Surrogate-model predictions

ML-predicted r2SCAN+rVV10 run on Pmn21 WTe2(001) on Fm-3m LaH2(110) finished: ideal work of separation = 0.99 J m⁻²
ML-predicted r2SCAN+rVV10 run on I-42m Cu2WS4(001) on C2/m As2Te3(001) finished: ideal work of separation = 0.28 J m⁻²
ML-predicted r2SCAN+rVV10 run on I41md TaAs(103) on Cmcm TiSi2(021) finished: ideal work of separation = 2.79 J m⁻²
ML-predicted r2SCAN+rVV10 run on CaZn2P2(10-11) [P-3m1]/PdP2O6(210) [Pmna] finished: ideal work of separation = 1.36 J m⁻²
ML-predicted r2SCAN+rVV10 run on PtTe(0001) [R-3m]/HfTe2(0001) [P-3m1] finished: ideal work of separation = 0.44 J m⁻²
ML-predicted r2SCAN+rVV10 run on Fm-3m Pb(100) on P4/mbm Ta3B2(111) finished: ideal work of separation = 2.27 J m⁻²
ML-predicted r2SCAN+rVV10 run on Cu(110) [Fm-3m]/CoSi(110) [P213] finished: ideal work of separation = 3.34 J m⁻²
ML-predicted r2SCAN+rVV10 run on P4/mbm V3B2(100) on Pm-3m ZrRh3(110) finished: ideal work of separation = 5.73 J m⁻²
ML-predicted r2SCAN+rVV10 run on YSi2(10-10) [P6/mmm]/Cu2S(101) [P43212] (remark: this method failed a lab check: work of separation) finished: ideal work of separation = 1.18 J m⁻²
ML-predicted r2SCAN+rVV10 run on Ta2B(101) [I4/mcm]/LiPb(01-12) [R-3m] finished: ideal work of separation = 2.23 J m⁻²
ML-predicted r2SCAN+rVV10 run on Ti2AlC(0001) [P63/mmc]/Cu2CdGeS4(010) [Pmn21] (remark: this method failed a lab check: work of separation) finished: ideal work of separation = 3.09 J m⁻²
ML-predicted r2SCAN+rVV10 run on Pm-3m BaNbO3(100) on Im-3m Mo(100) finished: ideal work of separation = 2.92 J m⁻²
ML-predicted r2SCAN+rVV10 run on TiSe(10-10) [P63/mmc]/TiAlN2(001) [P4/mmm] [rock salt (100)] finished: ideal work of separation = 1.06 J m⁻²
ML-predicted r2SCAN+rVV10 run on V3Si(110) [Pm-3n]/Ga3PO7(11-20) [R3m] (remark: this method failed a lab check: work of separation) finished: ideal work of separation = 3.82 J m⁻²
ML-predicted r2SCAN+rVV10 run on WN(0001) [P-6m2]/Sr2GeSe4(100) [Ama2] (remark: this method failed a lab check: work of separation) finished: ideal work of separation = 1.31 J m⁻²
ML-predicted r2SCAN+rVV10 run on TaB2(10-11) [P6/mmm]/MgH2(100) [P42/mnm] (remark: this method failed a lab check: work of separation) finished: ideal work of separation = 1.62 J m⁻²
ML-predicted r2SCAN+rVV10 run on NaTmS2(0001) [R-3m]/ZnSe(111)A [F-43m] finished: ideal work of separation = 0.63 J m⁻²
ML-predicted r2SCAN+rVV10 run on TiSe(10-10) [P63/mmc]/BaTiO3(010) [Amm2] (remark: this method failed a lab check: work of separation) finished: ideal work of separation = 1.19 J m⁻²
ML-predicted r2SCAN+rVV10 run on MgPd(110) [Pm-3m]/CdTe(100) [F-43m] (remark: this method failed a lab check: work of separation) finished: ideal work of separation = 1.07 J m⁻²
ML-predicted r2SCAN+rVV10 run on Cd(10-11) [P63/mmc]/Ni2Si(101) [Pnma] finished: ideal work of separation = 2.37 J m⁻²
ML-predicted r2SCAN+rVV10 run on TmIn3(111) [Pm-3m]/Sr2ZnN2(110) [I4/mmm] (remark: this method failed a lab check: work of separation) finished: ideal work of separation = 1.16 J m⁻²
ML-predicted r2SCAN+rVV10 run on P42/mnm MoO2(101) on Pnna SnWO4(010) (remark: this method failed a lab check: work of separation) finished: ideal work of separation = 1.21 J m⁻²
ML-predicted r2SCAN+rVV10 run on Cr3C2(100) [Pnma]/NdS(100) [Fm-3m] finished: ideal work of separation = 2.38 J m⁻²
ML-predicted r2SCAN+rVV10 run on MoO2(010) [P21/c]/Sc2C(0001) [P-3m1] finished: ideal work of separation = 3.93 J m⁻²